A fitted model's guesses.

With ML-r2SCAN+rVV10 with HSE06 band edges, we obtain for Fd-3m MgIn2S4(100) on P63/mmc LiO(0001) a barrier height for holes going from MgIn<sub>2</sub>S<sub>4</sub> to LiO of -1.50 eV.

Calculations on the tetragonal Si<sub>3</sub>Ge(210) [diamond structure (310)]/tetragonal BaMoO<sub>4</sub>(001) heterojunction with ML-r2SCAN+rVV10 with HSE06 band edges yield a barrier height for holes going from Si<sub>3</sub>Ge to BaMoO<sub>4</sub> of 4.55 eV.

With ML-r2SCAN+rVV10 with HSE06 band edges, we obtain for the hexagonal InGaO<sub>3</sub>(10-12)/monoclinic ZrO<sub>2</sub>(111) heterojunction a barrier height for holes going from InGaO<sub>3</sub> to ZrO<sub>2</sub> of -0.49 eV.

Calculations on P42/mnm MgF2(110) on Pm-3m BaSnO3(100) with ML-r2SCAN+rVV10 with HSE06 band edges yield a barrier height for holes going from MgF<sub>2</sub> to BaSnO<sub>3</sub> of -3.17 eV.

With ML-r2SCAN+rVV10 with HSE06 band edges, we obtain for the TiSi2-type RuAl<sub>2</sub>(001)/triclinic Te<sub>3</sub>SeO<sub>8</sub>(001) heterojunction a barrier height for holes going from RuAl<sub>2</sub> to Te<sub>3</sub>SeO<sub>8</sub> of 3.06 eV.

With ML-r2SCAN+rVV10 with HSE06 band edges, we obtain for the cubic BaF<sub>2</sub>(110)/cubic BAs(110) heterojunction a barrier height for holes going from BaF<sub>2</sub> to BAs of -3.01 eV.

Calculations on the vacancy-ordered double perovskite Cs<sub>2</sub>ZrCl<sub>6</sub>(110)/tetragonal CuGaS<sub>2</sub>(110) heterojunction with ML-r2SCAN+rVV10 with HSE06 band edges yield a barrier height for holes going from Cs<sub>2</sub>ZrCl<sub>6</sub> to CuGaS<sub>2</sub> of -2.91 eV.

With ML-r2SCAN+rVV10 with HSE06 band edges, we obtain for the cubic BaTe(100)/rhombohedral CaSnF<sub>6</sub>(01-12) heterojunction a barrier height for holes going from BaTe to CaSnF<sub>6</sub> of 6.27 eV.

Calculations on Fd-3m ZnGa2O4(100) on P-3m1 TiS2(0001) with ML-r2SCAN+rVV10 with HSE06 band edges yield a barrier height for holes going from ZnGa<sub>2</sub>O<sub>4</sub> to TiS<sub>2</sub> of -3.19 eV.

Calculations on the orthorhombic Ta<sub>3</sub>N<sub>5</sub>(001)/pyrite-type RuTe<sub>2</sub>(100) heterojunction with ML-r2SCAN+rVV10 with HSE06 band edges yield a barrier height for holes going from Ta<sub>3</sub>N<sub>5</sub> to RuTe<sub>2</sub> of -0.02 eV.

With ML-r2SCAN+rVV10 with HSE06 band edges, we obtain for the orthorhombic GeAsSe(001)/tetragonal Ga<sub>2</sub>AsP(001) [zincblende (100)] heterojunction a barrier height for holes going from GeAsSe to Ga<sub>2</sub>AsP of -1.50 eV.

With ML-r2SCAN+rVV10 with HSE06 band edges, we obtain for Tl₂PtCl₆ (100) on AlF₃ (101̄4), lattice match 2 a barrier height for holes going from Tl<sub>2</sub>PtCl<sub>6</sub> to AlF<sub>3</sub> of 5.77 eV.

With ML-r2SCAN+rVV10 with HSE06 band edges, we obtain for the orthorhombic GeSe(100)/tetragonal InGaAs<sub>2</sub>(100) [zincblende (110)] heterojunction a barrier height for holes going from GeSe to InGaAs<sub>2</sub> of -0.08 eV.

Calculations on Cmc21 SrBi2Ta2O9(110) on Fdd2 PtF4(010), fit 3 with ML-r2SCAN+rVV10 with HSE06 band edges yield a barrier height for holes going from SrBi<sub>2</sub>Ta<sub>2</sub>O<sub>9</sub> to PtF<sub>4</sub> of 0.73 eV.

Calculations on Fm-3m KI(100) on I-42d CuInSe2(101) with ML-r2SCAN+rVV10 with HSE06 band edges yield a barrier height for holes going from KI to CuInSe<sub>2</sub> of -1.26 eV.

Calculations on Fd-3m La2Hf2O7(110) on Pca21 HfO2(110) with ML-r2SCAN+rVV10 with HSE06 band edges yield a barrier height for holes going from La<sub>2</sub>Hf<sub>2</sub>O<sub>7</sub> to HfO<sub>2</sub> of -0.12 eV.

Calculations on the cubic HfO<sub>2</sub>(111)/rhombohedral Y<sub>6</sub>WO<sub>12</sub>(11-20) heterojunction with ML-r2SCAN+rVV10 with HSE06 band edges yield a barrier height for holes going from HfO<sub>2</sub> to Y<sub>6</sub>WO<sub>12</sub> of -1.28 eV.

Calculations on the anti-bixbyite Mg<sub>3</sub>P<sub>2</sub>(100)/cubic Rb<sub>2</sub>SnCl<sub>6</sub>(110) heterojunction with ML-r2SCAN+rVV10 with HSE06 band edges yield a barrier height for holes going from Mg<sub>3</sub>P<sub>2</sub> to Rb<sub>2</sub>SnCl<sub>6</sub> of 2.94 eV.

With ML-r2SCAN+rVV10 with HSE06 band edges, we obtain for the TiO<sub>2</sub>(110) (P4<sub>2</sub>/mnm)/rhombohedral AgScO<sub>2</sub>(0001) heterojunction a barrier height for holes going from TiO<sub>2</sub> to AgScO<sub>2</sub> of -2.37 eV.

With ML-r2SCAN+rVV10 with HSE06 band edges, we obtain for the orthorhombic GeSe(100)/cubic InP(110) heterojunction a barrier height for holes going from GeSe to InP of 0.45 eV.

Calculations on the cubic ZrO<sub>2</sub>(111)/apatite Ca<sub>5</sub>P<sub>3</sub>O<sub>12</sub>F(11-20) heterojunction with ML-r2SCAN+rVV10 with HSE06 band edges yield a barrier height for holes going from ZrO<sub>2</sub> to Ca<sub>5</sub>P<sub>3</sub>O<sub>12</sub>F of 0.47 eV.

Calculations on the orthorhombic antiperovskite Ba<sub>3</sub>GeO(010)/zircon-type ZrSiO<sub>4</sub>(100) heterojunction with ML-r2SCAN+rVV10 with HSE06 band edges yield a barrier height for holes going from Ba<sub>3</sub>GeO to ZrSiO<sub>4</sub> of 5.19 eV.

Calculations on the rhombohedral SmSI(0001)/cubic Dy<sub>2</sub>O<sub>3</sub>(110) heterojunction with ML-r2SCAN+rVV10 with HSE06 band edges (remark: 4f levels left out) yield a barrier height for holes going from SmSI to Dy<sub>2</sub>O<sub>3</sub> of -0.67 eV.

Calculations on the tetragonal CdSiAs<sub>2</sub>(110)/rhombohedral NiTiO<sub>3</sub>(0001) heterojunction with ML-r2SCAN+rVV10 with HSE06 band edges yield a barrier height for holes going from CdSiAs<sub>2</sub> to NiTiO<sub>3</sub> of 2.14 eV.

With ML-r2SCAN+rVV10 with HSE06 band edges, we obtain for the rhombohedral ZnTiO<sub>3</sub>(0001)/cubic Xe(111) heterojunction a barrier height for holes going from ZnTiO<sub>3</sub> to Xe of 1.17 eV.

With ML-r2SCAN+rVV10 with HSE06 band edges, we obtain for the h-YInO<sub>3</sub>(10-10)/cubic Dy<sub>2</sub>O<sub>3</sub>(110) heterojunction (remark: 4f levels left out) a barrier height for holes going from YInO<sub>3</sub> to Dy<sub>2</sub>O<sub>3</sub> of 0.07 eV.

Calculations on the hexagonal LaSeF(10-10)/trigonal Te(10-10) heterojunction with ML-r2SCAN+rVV10 with HSE06 band edges yield a barrier height for holes going from LaSeF to Te of -0.85 eV.

Calculations on the tetragonal SrHBr(001)/tetragonal ThOS(001) heterojunction with ML-r2SCAN+rVV10 with HSE06 band edges yield a barrier height for holes going from SrHBr to ThOS of -0.40 eV.

With ML-r2SCAN+rVV10 with HSE06 band edges, we obtain for the α-SrTa<sub>2</sub>O<sub>6</sub>(100)/trigonal Li<sub>2</sub>ZrF<sub>6</sub>(10-10) heterojunction, fit 2 a barrier height for holes going from SrTa<sub>2</sub>O<sub>6</sub> to Li<sub>2</sub>ZrF<sub>6</sub> of 2.77 eV.

Calculations on the rhombohedral CaGa<sub>2</sub>As<sub>2</sub>(11-20)/orthorhombic Ca<sub>2</sub>Sn(100) heterojunction with ML-r2SCAN+rVV10 with HSE06 band edges yield a barrier height for holes going from CaGa<sub>2</sub>As<sub>2</sub> to Ca<sub>2</sub>Sn of 0.38 eV.

Calculations on the trigonal Se(10-10)/cubic InAs(110) heterojunction with ML-r2SCAN+rVV10 with HSE06 band edges yield a barrier height for holes going from Se to InAs of -0.16 eV.

With ML-r2SCAN+rVV10 with HSE06 band edges, we obtain for P42/mnm MgH2(100) on R-3c AlF3(01-12) a barrier height for holes going from MgH<sub>2</sub> to AlF<sub>3</sub> of 4.00 eV.